# Learned estimates of DFT results for materials that may not exist

Formula	Symmetry	Case	Functional	Remark	Transition level above valence band (+1/0) [eV]
MgSe	Fm-3m	Zn at the Se position	ML-HSE06	further charges may be stable	2.02
Ag<sub>3</sub>TaTe<sub>4</sub>	P-43m	Te vacancy	ML-DD-RSH-CAM	further charges may be stable	0.32
Na<sub>3</sub>P<sub>3</sub>O<sub>9</sub>·6H<sub>2</sub>O	P-1	O vacancy	ML-r2SCAN with HSE06 band edges	further charges may be stable	2.57
Bi<sub>2</sub>Ga<sub>4</sub>O<sub>9</sub>	P-3c1	Bi-on-Ga antisite defect	ML-HSE06	further charges may be stable	1.41
GaLu<sub>2</sub>N<sub>3</sub>	C2/c	N vacancy	ML-r2SCAN with HSE06 band edges	further charges may be stable	2.49
C<sub>28</sub>H<sub>16</sub>Cu<sub>2</sub>GaN<sub>12</sub>	P-1	H vacancy	ML-r2SCAN+rVV10 with HSE06 band edges	further charges may be stable	0.40
Au<sub>3</sub>Bi<sub>4</sub>Y<sub>3</sub>	I-43d	Zr at the Y position	ML-DD-RSH-CAM	further charges may be stable	0.67
Sr2HfS4	P21/m	interstitial Hf	ML-r2SCAN+rVV10 with HSE06 band edges	further charges may be stable	2.96
CsAgO	I4/mmm	F on O's site	ML-r2SCAN+rVV10 with HSE06 band edges	further charges may be stable	1.78
BeGe<sub>4</sub>LiP<sub>5</sub>	P2<sub>1</sub>/c	P vacancy	ML-HSE06	further charges may be stable	0.39
AgSnO(AsO4)	C2/c	interstitial H	ML-r2SCAN with HSE06 band edges	further charges may be stable	2.30
CaIn<sub>2</sub>O<sub>4</sub>	Fd-3m	La at the Ca position	ML-DD-RSH-CAM	further charges may be stable	4.95
Mg<sub>2</sub>O<sub>4</sub>Si	Imma	F at the O position	ML-r2SCAN with HSE06 band edges	further charges may be stable	6.36
As<sub>4</sub>CdMgSn<sub>2</sub>	I-4	Al at the Mg position	ML-HSE06	further charges may be stable	0.80
AsBiCa<sub>2</sub>O<sub>6</sub>	Cmc2<sub>1</sub>	Sn at the Bi position	ML-HSE06	further charges may be stable	2.10
ordered Ga<sub>0.875</sub>In<sub>0.125</sub>P	F-43m	Cr at the Ga position	ML-HSE06	further charges may be stable	0.18
O<sub>4</sub>Sr<sub>2</sub>Zr	Pbam	O vacancy	ML-DD-RSH-CAM	further charges may be stable	5.13
HfSn3O8	Pnma	Hf vacancy	ML-r2SCAN with HSE06 band edges	further charges may be stable	1.26
O<sub>8</sub>Sr<sub>6</sub>Zr	Fm-3m	Ta at the Zr position	ML-HSE06	further charges may be stable	4.86
Mg<sub>5</sub>O<sub>6</sub>Zn	C2/m	O vacancy	ML-DD-RSH-CAM	further charges may be stable	4.53
ordered Sn<sub>0.25</sub>Ge<sub>0.75</sub>O<sub>2</sub>	Immm	Cl at the O position	ML-HSE06	further charges may be stable	3.28
CuSScSe<sub>2</sub>Sr	Cmcm	Mn at the Cu position	ML-HSE06	further charges may be stable	1.40
BaGaHSn	P3m1	N at the Sn position	ML-r2SCAN with HSE06 band edges	further charges may be stable	0.43
As<sub>2</sub>BiCs<sub>4</sub>KSi	P2<sub>1</sub>/m	Si-on-K antisite defect	ML-r2SCAN with HSE06 band edges	further charges may be stable	0.71
ScTaF8	P-4m2	interstitial F	ML-HSE06	further charges may be stable	1.30
As<sub>4</sub>GeMg<sub>2</sub>Sn	I-4	As vacancy	ML-r2SCAN+rVV10 with HSE06 band edges	further charges may be stable	0.45
Al<sub>2</sub>O<sub>5</sub>Si	Pnnm	Si interstitial	ML-DD-RSH-CAM	further charges may be stable	6.76
AgAlGeS<sub>4</sub>	I-4	Ge-on-Al antisite defect	ML-r2SCAN with HSE06 band edges	further charges may be stable	2.25
F<sub>6</sub>HgSi	Fm-3m	Si vacancy	ML-r2SCAN with HSE06 band edges	further charges may be stable	1.60
CdZnAs4	P21/c	interstitial Cd	ML-HSE06	further charges may be stable	0.85
CuS<sub>3</sub>Sb	R-3	N at the Cu position	ML-HSE06	further charges may be stable	0.62
Cu<sub>2</sub>S<sub>4</sub>SiZn	I-42m	Al at the Zn position	ML-DD-RSH-CAM	further charges may be stable	2.88